Surrogate-model predictions

surrogate r²SCAN+rVV10 gives I4/mmm sodium octafluoroprotactinate(V) (110) on F-43m LiAlGe(110) an ideal work of separation (W_sep) of 0.87 J/m2.

surrogate r²SCAN+rVV10 predicts that Fm-3m diiridium phosphide (100) on Pm-3m BaNbO3(100) has an ideal work of separation (W_sep) of 4.29 J/m2.

surrogate r²SCAN+rVV10 gives Fd-3m YRh2(100) on Im-3m molybdenum(100) an ideal work of separation (W_sep) of 4.42 J/m2.

surrogate r²SCAN+rVV10 predicts that P21/m Pt6Si5(001) on Fm-3m iridium(100) has an ideal work of separation (W_sep) of 5.05 J/m2.

surrogate r²SCAN+rVV10 predicts that P-421c Pd4Se(001) on R-3c ferric oxide (01-12) (remark: this method failed a lab check: work of separation) has an ideal work of separation (W_sep) of 1.92 J/m2.

surrogate r²SCAN+rVV10 predicts that Pm-3m CuAu3(111) on R-3m B13C2(0001) has an ideal work of separation (W_sep) of 2.87 J/m2.

surrogate r²SCAN+rVV10 predicts that I4/mcm dicobalt boride (110) on P6/mmm YCu5(10-10) has an ideal work of separation (W_sep) of 3.67 J/m2.

surrogate r²SCAN+rVV10 gives the potassium(110)–PdCoO2(01−12) interface (remark: this method has passed no lab check, and failed one on pairs that react) a separation work of 1.16 J/m2.

surrogate r²SCAN+rVV10 predicts that Pm-3m ScRh3(100) on P63/mcm Sc5Ge3(10-10) has an ideal work of separation (W_sep) of 4.71 J/m2.

surrogate r²SCAN+rVV10 gives P6322 nickel nitride (0001) on Cmc21 Bi2GeO5(100) (remark: this method failed a lab check: work of separation) an ideal work of separation (W_sep) of 1.75 J/m2.

surrogate r²SCAN+rVV10 predicts that F-43m cadmium sulfide (100) on P4mm barium titanate (100) has an ideal work of separation (W_sep) of 1.06 J/m2.

surrogate r²SCAN+rVV10 gives P4/nmm indium bismuthide (001) on P4132 Mo3Al2C(100) an ideal work of separation (W_sep) of 1.85 J/m2.